Estimates, from a fitted model

# ML-estimated band gap [eV]; ML-estimated characteristic Debye temperature [kelvin]; ML-estimated static dielectric constant
In1.1Ga0.9HgSe4 1.70 187 12.8
Li0.7Na0.3SbSe2 1.05 200 41.6
LiNb0.99Ta0.01O3 (R3c) 3.91 529 42.3
Ga13Na3S21 3.48 275 9.4
CaLa2Sn3S10 1.77 282 18.7
In1.94Se4Ga0.06CuAg (I-42d) 1.06 195 11.2
Cs2Li0.25Na0.75YCl6 7.13 199 7.9
Li0.95TbCu0.05Se2 2.15 245 17.1